Machine-learning estimates, not calculations

Compound  System  Theory  Association energy (> 0 is attractive) for (Fᵢ–Feᵢ)• formed from Fᵢ′ + Feᵢ•• [eV]
monoclinic HfO₂  interstitial F complexed with interstitial Fe (Fᵢ–Feᵢ)  ML-predicted HSE  0.92